Predictions of a model fitted to DFT for materials that may not exist (not simulated directly):

ML-r²SCAN run on Na4LiGe3IO12 (space group P-421m) finished: bulk modulus B = 64 GPa
ML-r2SCAN+rVV10 with HSE06 band edges run on cubic zinc sulfide (110)/B1 lithium fluoride (100) junction finished: E_v(ZnS) - E_v(LiF) = 3.85 eV
ML-r2SCAN+rVV10 run on P2/c ZnWO4(110) on P63/mmc K3As(0001) (remark: this method failed a lab check) finished: ideal work of separation (W_sep) = 0.79 J/m²
ML-r2SCAN+rVV10 run on Nb3AsS3 (space group P63/m), (11-20)-oriented surface finished: E_surf = 1.20 J/m²